amorphous Lu0.57Hf0.29Si0.14O1.71 by ML-r²SCAN (remark: a learned potential made the glass) => ε_s 15
amorphous Al40Si37La23 oxynitride with 26% N by ML-r²SCAN (remark: a learned potential made the glass) => ε_s 12
amorphous Co63La26Ti11 oxide by ML-r²SCAN (remark: a learned potential made the glass) => ε_s 19
amorphous Al53Si22Hf21Co4 oxide by ML-r²SCAN (remark: a learned potential made the glass) => ε_s 9
amorphous Zr0.49Ge0.22In0.17Al0.12O1.86 by ML-r²SCAN (remark: a learned potential made the glass) => ε_s 16
amorphous Al0.66Ti0.17Si0.13La0.04O1.65 by ML-r²SCAN (remark: a learned potential made the glass) => ε_s 11
amorphous silicon magnesium boron oxynitride (Si0.65Mg0.23B0.12O0.855N0.57) by ML-r²SCAN (remark: a learned potential made the glass) => ε_s 7.0
amorphous Te0.51Sb0.4Ti0.09 by ML-r²SCAN (remark: a learned potential made the glass) => ε_s 38
amorphous Ti0.4Ge0.3Zr0.18Si0.12Ox by ML-r²SCAN (remark: a learned potential made the glass) => ε_s 14
amorphous K0.69Ge0.17Mg0.14O0.82 by ML-r²SCAN (remark: a learned potential made the glass) => ε_s 9
amorphous Zn0.6In0.31W0.09O1.33 by ML-r²SCAN (remark: a learned potential made the glass) => ε_s 16
amorphous Mo74Ta26 oxide by ML-r²SCAN (remark: a learned potential made the glass) => ε_s 15
amorphous Se0.75W0.18As0.07 by ML-r²SCAN (remark: a learned potential made the glass) => ε_s 11
amorphous As73Ba16Na11 oxide by ML-r²SCAN (remark: a learned potential made the glass) => ε_s 10
amorphous Au39Zr33Hf28 oxide by ML-r²SCAN (remark: a learned potential made the glass) => ε_s 20
amorphous Ta0.82Ge0.13Ti0.05O2.41 by ML-r²SCAN (remark: a learned potential made the glass) => ε_s 17
amorphous Hf73Al27 oxynitride with 79% N by ML-r²SCAN (remark: a learned potential made the glass) => ε_s 22
amorphous Ni60Mg36Nb4 oxide by ML-r²SCAN (remark: a learned potential made the glass) => ε_s 12
amorphous Se0.56Hf0.38Sb0.06 by ML-r²SCAN (remark: a learned potential made the glass) => ε_s 19
amorphous Si49C39H12 at 2.415 g/cm³ by ML-r²SCAN (remark: a learned potential made the glass) => ε_s 11
amorphous Hf0.67B0.33O1.83 by ML-r²SCAN (remark: a learned potential made the glass) => ε_s 14
amorphous Si0.72La0.14Hf0.1Ti0.04O1.93 by ML-r²SCAN (remark: a learned potential made the glass) => ε_s 7.3
amorphous In42Mg21Sn19Zn18 oxide by ML-r²SCAN (remark: a learned potential made the glass) => ε_s 15
amorphous silicon tantalum oxynitride (Si0.56Ta0.44O1.228N0.661) by ML-r²SCAN (remark: a learned potential made the glass) => ε_s 11
amorphous Si0.43Pb0.29Zn0.15Al0.13O1.49 by ML-r²SCAN (remark: a learned potential made the glass) => ε_s 10
amorphous Ge38S41Te21 by ML-r²SCAN (remark: a learned potential made the glass) => ε_s 13
amorphous Se0.68Te0.24Sb0.08 by ML-r²SCAN (remark: a learned potential made the glass) => ε_s 19
amorphous Si0.69B0.25Ba0.06O1.81 by ML-r²SCAN (remark: a learned potential made the glass) => ε_s 4.5
amorphous Hf57Mo43 oxide by ML-r²SCAN (remark: a learned potential made the glass) => ε_s 16
amorphous silicon magnesium oxynitride (Si0.97Mg0.03O0.788N0.788) by ML-r²SCAN (remark: a learned potential made the glass) => ε_s 6.4
amorphous Y0.5Hf0.45Zr0.05O1.75 by ML-r²SCAN (remark: a learned potential made the glass) => ε_s 19
amorphous As0.7Te0.22Pb0.08 by ML-r²SCAN (remark: a learned potential made the glass) => ε_s 25